Surrogate-model predictions

A F-for-O substitution complexed with a Mo-for-Be substitution (F_{O}–Mo_{Be}) in wurtzite BeO (P6₃mc, No. 186) was studied in ML-hybrid DFT (HSE06), where its pair binding energy (positive if bound) for (F_{O}–Mo_{Be})⁺¹ from F_{O}⁺¹ + Mo_{Be}⁰ equals 0.78 eV.
Br on O's site next to a vacancy of O in monoclinic HfO2 (P21/c) was studied in ML-estimated hybrid DFT (HSE06), where its pair binding energy (positive if bound) for neutral defects equals 0.91 eV.